Estimated by a model fitted to DFT

Crystal  Functional  Remark  Work of separation [J/m²]
MAX-phase V2GaC(0001)/orthorhombic PtGe(001) interface  surrogate r2SCAN+rVV10  -  3.76
Rh(001) coating on TaN-terminated Ta2N(10−11)  surrogate r2SCAN+rVV10  this method has passed no lab check, and failed one on pairs that react  4.17
hexagonal NbSe2(0001)/tetragonal TiAl3(001) interface  surrogate r2SCAN+rVV10  -  2
P63/mmc Ti2AlN(0001) on Pa-3 PdSb2(111)  surrogate r2SCAN+rVV10  -  3.38